Machine-learning estimates, not calculations

o-HfO2 (space group #29), complex of tin substituting for hafnium and iodine substituting for oxygen by ML-estimated HSE06 => binding energy (positive if they attract) (Fermi level at the host's own trapped hole's level) 0.33 eV
Si, migration of the nitrogen interstitial, neutral by ML-estimated HSE06 => migration barrier 1.22 eV
bixbyite In2O3 (space group Ia-3), interstitial H next to interstitial Li by estimated HSE06 => binding energy (positive if they attract) (between neutral defects) -0.22 eV
wurtzite AlN (space group P63mc), Lu on Al's site next to O on N's site by ML-predicted HSE06 (remark: shallow levels aren't counted) => transition level above valence band (0/-1) 4.94 eV